Estimates for ideal, clean interfaces

With ML-r2SCAN+rVV10, we obtain for VNi₃(112) (I4/mmm) on MoS₂(0001) (P6₃/mmc) (remark: this method failed a lab check: work of separation) a work of separation W_sep of 1.43 J/m^2.